Estimated by a model fitted to DFT

When As migration by the interstitial mechanism in HfSiO4 [I41/amd] (zircon-type, charge +5) is calculated with ML-estimated r2SCAN meta-GGA, the migration barrier is 1.52 eV. When interstitial silicon (Siᵢ) diffusion in SnO₂ [P4₂/mnm] (rutile, q=+2) is calculated with ML-predicted HSE06 hybrid DFT, the migration barrier is 1.16 eV. When interstitial copper (Cuᵢ) diffusion in Sc₂O₃ [Ia-3] (bixbyite, q=+1) is calculated with ML-predicted r2SCAN meta-GGA, the migration barrier is 0.83 eV. When diffusion of germanium-site phosphorus via germanium vacancies in Ge [Fd-3m] (diamond-cubic, q=-1) is calculated with ML-predicted r2SCAN meta-GGA, the migration barrier is 1.55 eV.